Estimated by a model fitted to DFT

* Fm-3m gold(111)/P6_3/mmc ZrNi3(0001) stack: ML-predicted r2SCAN+rVV10 interfacial work of separation 3.33 J/m²